Approximate values: calculated results with some random noise added.

Within the approximate r²SCAN approximation, the migration barrier for 3D diffusion for Br interstitial migration in zinc-blende ZnS (q = -1) takes the value 0.7 eV.
We consider Cr interstitial migration in hexagonal La<sub>2</sub>O<sub>3</sub> (q = +3, unpaired electrons: 3) (remark: The lowest form's or the saddle's largest moves, in the smaller cell and then in HSE06, add up to over 0.8 Å, so HSE06's value is less sure), for which the approximate HSE06 (0 0 1) in-plane migration barrier is about 1.42 eV.
Within approximate HSE06, the (1 0 -1) in-plane migration barrier for Hf migration by the vacancy mechanism in TiO2 (I41/amd, anatase, on Ti's site, paired with a vacancy of Ti, charge -4) (remark: The r2SCAN search in 216 sites also met a path whose top is at only about 2.3 eV) comes to 3.25 eV.
If approximate r²SCAN is used for O-vacancy-assisted migration of O-site F in polar orthorhombic HfO<sub>2</sub> (q = +3) (remark: The guest and the vacancy have formal charges of one sign, so they may repel, and be kept together only by the definition), the resulting E<sub>m</sub> along [0 0 1] is 0.1 eV.
In this work, the (0 0 1) in-plane migration barrier for Sb interstitial migration in bulk 2H-WSe<sub>2</sub> (q = 0, unpaired electrons: 1) (remark: r2SCAN's barrier changed by -0.13 eV from the smaller supercell to the larger, so it may not be converged in the cell's size) at the approximate r²SCAN level is 0.61 eV.
The approximate HSE06 functional places the migration barrier for 3D diffusion for Se migration by the vacancy mechanism in Si (Fd-3m, diamond-cubic, on Si's site, paired with a vacancy of Si, charge +1, unpaired electrons: 1) (remark: The lowest form's or the saddle's largest moves, in the smaller cell and then in HSE06, add up to over 0.8 Å, so HSE06's value is less sure) at 1.99 eV.
Based on approximate HSE06, the E<sub>m</sub> along [0 0 1] for Ag interstitial migration in orthorhombic Si<sub>2</sub>N<sub>2</sub>O (q = 0, unpaired electrons: 1) is estimated at about 0.7 eV.
